{"formula": "Ge1 Li1 Pr1 Te4", "sg": "P21", "xc": "ML-r2SCAN+rVV10 shifted to the HSE06 gap", "refractive index at 589 nm": 3.59}
{"formula": "Nd14 O20 Se1", "sg": "P-3", "xc": "ML-r2SCAN+U shifted to the HSE06 gap", "refractive index at 589 nm": 2.08}
{"formula": "Ba2 Cu2 Ga1 O7 Sm1", "sg": "Ima2", "xc": "ML-r2SCAN shifted to the HSE06 gap", "refractive index at 589 nm": 2.32}
{"formula": "C12 F20 N2 Zn1", "sg": "P-1", "xc": "ML-r2SCAN+rVV10 shifted to the HSE06 gap", "refractive index at 589 nm": 1.56}
{"formula": "AgHBrCl", "sg": "Cm", "xc": "ML-r2SCAN+rVV10 shifted to the HSE06 gap", "refractive index at 589 nm": 1.94}
{"formula": "Ca2 Hf1 S4", "sg": "Pbam", "xc": "ML-r2SCAN+rVV10 shifted to the HSE06 gap", "refractive index at 589 nm": 2.55}
{"formula": "Be4 S1 Se4 Zn1", "sg": "P21", "xc": "ML-r2SCAN+rVV10 shifted to the HSE06 gap", "refractive index at 589 nm": 2.42}
{"formula": "K2Bi2B2O7", "sg": "Pna21", "xc": "ML-r2SCAN shifted to the HSE06 gap", "refractive index at 589 nm": 1.92}